Values estimated by a neural network for real and hypothetical materials

ThNi2(10-10) [P6/mmm]/Nb5Te4(110) [I4/m] interface, fit 3 | ML-r2SCAN+rVV10 (remark: this method failed a lab check) | work of separation: 2.22 J/m²
C12H11ClN4O in #2 | ML-r2SCAN+rVV10 | hole mass: 8.8 m_e
Ca3Co2O6 in #139, migration of the O vacancy, ion charge: -2, path: the easiest | ML-HSE06 on a learned potential's paths | migration barrier: 0.67 eV
MnPd6Cu2 in #12 | ML-r²SCAN | plasma frequency: 3.98 eV